# Output of a DFT surrogate for known or invented materials (not simulated directly)

Calculations on monoclinic TlK3Te2Br12 in P2_1/c (at 300 K) with ML-r2SCAN+rVV10 yield a lattice contribution to thermal conductivity in the isotopically pure limit of 0.243 W/(m·K).

With ML-r²SCAN, we obtain for rhombohedral TaGaPb2O6 in R3 (at 300 K) a lattice contribution to thermal conductivity in the isotopically pure limit of 2.00 W/(m·K).

With ML-r²SCAN, we obtain for CaGa2Te4 in I-4 an isotopically pure average lattice thermal conductivity at 300 K (r2SCAN, BTE) of 0.65 W/(m·K).

Calculations on rhombohedral VCuO2 in R-3m (temperature: 300) with ML-r²SCAN yield an isotopically pure average lattice thermal conductivity at 300 K (r2SCAN, BTE) of 40 W/(m·K).

Calculations on MnPdTeO6 in P-31c (at 300 K) with ML-r2SCAN+U yield a lattice contribution to thermal conductivity in the isotopically pure limit of 12.8 W/(m·K).

Calculations on orthorhombic ScOBr in Pmmn (at 300 K) with ML-r2SCAN+rVV10 yield a lattice contribution to thermal conductivity in the isotopically pure limit of 6.3 W/(m·K).

Calculations on AlSbTe in Pnma (temperature: 300) with ML-r²SCAN yield an isotopically pure average lattice thermal conductivity at 300 K (r2SCAN, BTE) of 6.1 W/(m·K).

Calculations on monoclinic NbSe4 in C2/c (at 300 K) with ML-r2SCAN+rVV10 yield a lattice contribution to thermal conductivity in the isotopically pure limit of 2.91 W/(m·K).

With ML-r²SCAN, we obtain for monoclinic ZnRbCsGeS4 in Pc (temperature: 300) an isotopically pure average lattice thermal conductivity at 300 K (r2SCAN, BTE) of 0.48 W/(m·K).

With ML-r²SCAN, we obtain for monoclinic MoLa2O6 in C2/c (at 300 K) a lattice contribution to thermal conductivity in the isotopically pure limit of 2.42 W/(m·K).

Calculations on NaLi10Nb3O12 in C2/m (at 300 K) with ML-r²SCAN yield a lattice contribution to thermal conductivity in the isotopically pure limit of 4.4 W/(m·K).

Calculations on Cs3LiPb4 in Cmcm (at 300 K) with ML-r²SCAN yield a lattice contribution to thermal conductivity in the isotopically pure limit of 0.302 W/(m·K).

Calculations on tetragonal CdK2SiS4 in I-42m (temperature: 300) with ML-r2SCAN+rVV10 yield an isotopically pure average lattice thermal conductivity at 300 K (r2SCAN, BTE) of 1.81 W/(m·K).

With ML-r2SCAN+rVV10, we obtain for tetragonal Ba8Sb5I in I-4 (at 300 K) a lattice contribution to thermal conductivity in the isotopically pure limit of 0.95 W/(m·K).

Calculations on Zn2Al2S5 in P21 with ML-r²SCAN yield an isotopically pure average lattice thermal conductivity at 300 K (r2SCAN, BTE) of 9.3 W/(m·K).

Calculations on hexagonal TiCs2Ge3O9 in P6_3/m (at 300 K) with ML-r²SCAN yield a lattice contribution to thermal conductivity in the isotopically pure limit of 1.90 W/(m·K).

With ML-r²SCAN, we obtain for orthorhombic PdZn2K2O4 in F222 (at 300 K) a lattice contribution to thermal conductivity in the isotopically pure limit of 2.28 W/(m·K).

With ML-r2SCAN+rVV10, we obtain for tetragonal ZnAgPSe4 in I-4 (at 300 K) a lattice contribution to thermal conductivity in the isotopically pure limit of 1.20 W/(m·K).

Calculations on monoclinic V5Sb2As3O25 in C2 (temperature: 300) with ML-r²SCAN yield an isotopically pure average lattice thermal conductivity at 300 K (r2SCAN, BTE) of 1.76 W/(m·K).

With ML-r2SCAN+rVV10, we obtain for monoclinic VNpSrRbCs2S7 in P2_1/c (at 300 K) a lattice contribution to thermal conductivity in the isotopically pure limit of 0.57 W/(m·K).

Calculations on Li2Ti3H8PtO13 in Pmn21 (at 300 K) with ML-r2SCAN+rVV10 yield a lattice contribution to thermal conductivity in the isotopically pure limit of 3.4 W/(m·K).

With ML-r²SCAN, we obtain for Ca4Bi6O12Te in I-43m an isotopically pure average lattice thermal conductivity at 300 K (r2SCAN, BTE) of 1.11 W/(m·K).

Calculations on monoclinic AlK4Se3 in C2/m with ML-r²SCAN yield an isotopically pure average lattice thermal conductivity at 300 K (r2SCAN, BTE) of 0.52 W/(m·K).

Calculations on monoclinic FeGa2Hf6Se16S3 in C2/c (temperature: 300) with ML-r²SCAN yield an isotopically pure average lattice thermal conductivity at 300 K (r2SCAN, BTE) of 1.30 W/(m·K).